These calculated values have been blurred a little, so none is exact.

Using approximate HSE06, we find that the peak energy of the highest guest-atom jump for P-vacancy-assisted migration of P-site Se in GaP (q = -2) is 2.9 eV.
According to approximate r2SCAN, the peak energy of the highest guest-atom jump for Ni-vacancy-assisted migration of Ni-site Sn in orthorhombic NiSi (Pnma) equals 2.72 eV.
The peak energy of the highest guest-atom jump that approximate r2SCAN assigns to Hf migration by the vacancy mechanism in AlAs (F-43m, zinc-blende, on Al's site, paired with a vacancy of Al, charge -2) is 0.86 eV.
The approximate HSE06 prediction for the peak energy of the highest guest-atom jump of O-vacancy-assisted migration of O-site S in polar orthorhombic HfO2 (Pca2_1, q = 0) (remark: At the highest saddle the closed shell isn't the lowest electronic state) is about 2.33 eV.
Next is Ga-vacancy-assisted migration of Ga-site Sn in β-Ga2O3 (C2/m, q = -2) (remark: r2SCAN's barrier changed by -0.33 eV from the smaller supercell to the larger, so it may not be converged in the cell's size), where approximate r2SCAN puts the peak energy of the highest guest-atom jump at 3.00 eV.
We consider La migration by the vacancy mechanism in YOF (R-3m, rhombohedral, on Y's site, paired with a vacancy of Y, charge -3), for which the approximate r2SCAN peak energy of the highest guest-atom jump is 3.1 eV.
The peak energy of the highest guest-atom jump obtained with approximate HSE06 for Ga-vacancy-assisted migration of Ga-site Ge in GaN (q = -2) is 2.6 eV.
In the case of O-vacancy-assisted migration of O-site S in θ-Al2O3 (C2/m, q = +2), the peak energy of the highest guest-atom jump from approximate r2SCAN is about 1.52 eV.
We consider Si migration by the vacancy mechanism in Al2O3 (C2/m, θ-phase, on Al's site, paired with a vacancy of Al, charge -2), for which the approximate HSE06 peak energy of the highest guest-atom jump is about 3.26 eV.
Result for C-vacancy-assisted migration of C-site Sn in diamond-cubic C (Fd-3m, q = -2) (remark: r2SCAN's barrier changed by -0.90 eV from the smaller supercell to the larger, so it may not be converged in the cell's size), approximate HSE06 level, peak energy of the highest guest-atom jump: 10.2 eV.
In this work, the peak energy of the highest guest-atom jump for Se migration by the vacancy mechanism in SiC (F-43m, 3C, on Si's site, paired with a vacancy of Si, charge +1, unpaired electrons: 1) at the approximate r2SCAN level is 5.55 eV.
Property: peak energy of the highest guest-atom jump; system: B migration by the vacancy mechanism in SiC (P63mc, 4H, on C's site, paired with a vacancy of C, charge +1); approximate r2SCAN value: about 4.47 eV.
Going by approximate r2SCAN, the peak energy of the highest guest-atom jump for Ni-vacancy-assisted migration of Ni-site Ge in Ni should be about 0.5 eV.
Our approximate r2SCAN estimate of the peak energy of the highest guest-atom jump for Zn-vacancy-assisted migration of Zn-site Cu in ZnO (q = -2, unpaired electrons: 1) is 1.12 eV.
